ML-DFT (PBEsol) gives Ba₂Sr₈Pd (space group P1̄, triclinic) a room-temperature resistivity of 65 μΩ-cm.